Properties predicted by machine learning for known or invented materials (not simulated directly):

| formula | space group | case | theory | remark | result |
|---|---|---|---|---|---|
| HfNi2Ta2Y2Zr3 | P-3 | - | ML-DFT (r2SCAN) | - | energy of formation -0.09 eV/atom |
| YScWN4 (yttrium scandium tungsten nitride) | Pnma | W vacancy | ML-hybrid DFT (HSE06) | further charges may be stable | transition level above valence band (+1/0) 2.08 eV |
| Ca2CoNiO12Si4 | C2 | - | ML-r2SCAN+U+rVV10 | - | hole mass 14.8 m_e |
| Al2HfLa2O15Si4 | P2_1 | (10-1) slab | ML-DFT (r2SCAN) | - | surface energy 1.08 J/m2 |
| Cs2RbNa3O5 (cesium rubidium sodium oxide) | Immm | - | ML-DFT-PBEsol | - | estimated band gap 1.19 eV |
| Ir | Fm-3m | isolated Ag solute atom | ML-DFT (r2SCAN) | - | heat of solution from its element 1.61 eV |
| BiGaO3/La0.5Y0.5Sc0.5Lu0.5O3 interface, pseudomorphic on NaNbO3(001) | - | - | an ML model of a dielectric-dependent hybrid + spin-orbit coupling | this method failed a lab check | electron barrier from the first layer into the second 2.69 eV |
| P-3m1 Ti2O(0001) on Fm-3m HfN(100) | - | - | ML-r2SCAN+rVV10 | this method failed a lab check | work of separation 3.20 J/m² |
| non-crystalline Ni-W-Ta-In (27 at.% W, 17 at.% Ta and 8 at.% In, balance Ni) | - | - | ML-DFT (r2SCAN) | a learned potential made the glass | formation energy 0.13 eV/atom |
| GeMnO4 | P-42_1m | (110) slab | ML-r2SCAN+rVV10 | - | ionization energy 7.71 eV |
| Na5CuI4 | I4/mmm | - | ML-hybrid DFT (HSE06) | - | estimated band gap 2.16 eV |
| non-crystalline Co-B-Nb (21 at.% B and 3 at.% Nb, balance Co) | - | - | ML-DFT (r2SCAN) | a learned potential made the glass | density 8.38 g/cm³ |
| R-3c TeO3(0001) on F-43m InAs(111)A | - | - | ML-r2SCAN+rVV10 | this method failed a lab check | work of separation 3.13 J/m² |
| PbGeO3/NaSbO3 interface, pseudomorphic on SrTiO3(001) | - | - | an ML model of a dielectric-dependent hybrid + spin-orbit coupling | this method failed a lab check | electron barrier from the first layer into the second 0.93 eV |
| TlFe6S8 (thallium iron sulfide) | R-3 | (10-11) slab | ML-RPBE | - | adsorption energy of H by RPBE 0.13 eV |
| Sr3V2O8 (strontium vanadium oxide) | R-3m | - | ML-DFT (r2SCAN) | - | mean linear thermal expansion at 300 K 14.8 ppm/K |
| Si0.96875Ge0.03125/Si0.8125Ge0.1875 on Si0.25Ge0.75(001) | - | - | ML-HSE06 + spin-orbit coupling | this method failed a lab check | electron barrier from the first layer into the second 0.13 eV |
| strontium boron scandium oxide glass (B/(Sr+B+Sc) = 0.28, Sc/(Sr+B+Sc) = 0.17) | - | - | ML-r2SCAN+rVV10 | a learned potential made the glass | formation energy -3.17 eV/atom |
| Ag(001) on Li2O(111) (antifluorite structure) | - | - | ML-r2SCAN+rVV10 with HSE06 band edges | - | electron barrier 4.77 eV |
| ordered Zn0.5Cd0.5O | R-3m | (01-12) slab, from the bulk band edges | ML-DFT (r2SCAN) | - | ionization energy 5.81 eV |
| ZnNiSnO4 (zinc nickel tin oxide) | P2_1/c | - | ML-r2SCAN+rVV10 | - | hole mass 3.3 m_e |
| NiZn2F6 (nickel zinc fluoride) | P4_2/mnm | - | ML-hybrid DFT (HSE06) | - | estimated band gap 5.89 eV |
| CrFP2 | C2 | - | ML-hybrid DFT (HSE06) | - | estimated band gap 0.19 eV |
| CuAu(101)/anti-anatase-type Mo2N(001) interface | - | - | ML-r2SCAN+rVV10 | this method failed a lab check | work of separation 2.78 J/m² |
| Ta5N6(0001) on top of Al4CO4(010) | - | - | ML-r2SCAN+rVV10 | this method failed a lab check | work of separation 1.87 J/m² |
| ZrO2 (zirconium oxide) | P-3m1 | Pd on the Zr site | ML-r2SCAN+rVV10 with HSE06 band edges | further charges may be stable | transition level above valence band (0/-1) 2.49 eV |
| intermetallic VNiZn | I4mm | - | ML-DFT (r2SCAN) | - | plasma frequency 3.87 eV |
| Ru(0001)/calcite-type MgCO3(10−14) interface | - | - | ML-r2SCAN+rVV10 with HSE06 band edges | - | electron barrier 2.67 eV |
| CuTe(001) deposited on In2O3(100) | - | - | ML-r2SCAN+rVV10 with HSE06 band edges | this method failed a lab check | electron barrier 0.01 eV |
| La3SrAlS7 | P63 | (11-21) surface | ML-DFT (r2SCAN) | - | surface energy 0.73 J/m2 |
| Ca3Ge16Ni2Sr3Th2 | P2/m | (10-1) slab | ML-RPBE | - | adsorption energy of H by RPBE -0.12 eV |
| ZnS2 (zinc sulfide) | P-42_1m | - | ML-DFT (r2SCAN) | - | electronic permittivity by r2SCAN 5.40 |